Estimated by a model fitted to DFT

Calculations on a single Br atom replacing S and one Se atom in place of a host S atom on neighbouring sites in bulk 2H-MoS2 with estimated HSE06 yield a neutral complex dissociation energy of -0.05 eV.
Calculations on one Co atom in an interstitial position as a nearest neighbour of the Mn interstitial in β-Ga2O3 [C2/m] with ML-predicted HSE06 (remark: shallow levels aren't counted) yield a E(+4/+3) − E_VBM of 2.03 eV.
With ML-predicted HSE06, we obtain for a vacancy left by a missing O atom and an extra Li atom between lattice sites side by side in wurtzite ZnO (remark: shallow levels aren't counted) a ε(+3/+1) referenced to the valence band edge of 1.14 eV.
Calculations on a nearest-neighbor pair of a missing calcium atom and oxygen replacing a fluorine atom in fluorite CaF2 with surrogate HSE06 (remark: shallow levels aren't counted) yield a -2/-3 level relative to the VBM of 5.47 eV.